These calculated values have been blurred a little, so none is exact

Boron at the silicon position paired with boron at the silicon position in 4H-SiC in P6₃mc was studied in approximate HSE06, where its (-/2-) defect level above the top of the valence band equals 0.78 eV.
Magnesium at the zinc position paired with chlorine at the oxygen position in wurtzite ZnO in P6₃mc was studied in approximate HSE06, where its E_b ((Cl_O–Mg_Zn)⁺ from Cl_O⁺ + Mg_Zn⁰, positive if bound) equals -0.32 eV.